Estimates, from a fitted model

# ML-estimated hardness [GPa]; ML-estimated heat conductivity [W m⁻¹ K⁻¹]; ML-estimated θ_D [K]
Ti₁.₄₃Pt₀.₅₇: 7.4 12.5 340
Au1 Hf1 Ta1: 4.31 20.7 260
Co2 Hg1 Se3: 2.14 1.62 210
Mg₂.₉₉Pr₀.₀₁Sb₂: 0.61 1.62 230
Nb3 Pt1 Y1: 5.4 15.5 250
Si1 Sn1 Ti2: 7.1 16.2 420
Mg1 Si1 Sr1: 3.25 2.72 370
B4N: 37.5 95 1400
Si₀.₉₈C₀.₀₂O₂: 10.7 5.0 580
C1 Ge2 Mo2 Tb1 [P4/mmm, #123]: 5.1 12.4 350
SeS2 [P43212]: 0.71 1.85 160
Ga3 Gd1 La4 O12 [R32, #155]: 7.7 2.51 410
Mo1 Te1 [P6̄m2, #187]: 2.59 10.0 200
Cs4 Nb1 S8 Y3: 2.39 0.90 220
CeC: 6.7 10.6 290
Ti₀.₄₆Zr₀.₅₄B₂: 23.5 106 1000
C5 Ce1 Nb1 Ti1 V1 Zr1: 20.4 10.4 570
Hf2 Os5 Si2 V1: 13.1 10.4 330
Eu1 Gd1 O3 Tl1: 4.24 1.66 260
C1 Lu1 Ni3: 6.5 13.4 290
La1 Ni4 Sb12: 5.1 10.8 270
Ag1 Dy1 S3 Sr1: 2.24 1.20 260
Br2 O1 Zn2 [Fddd, #70]: 1.36 1.64 190
Al7 As4 P3: 6.6 30.3 430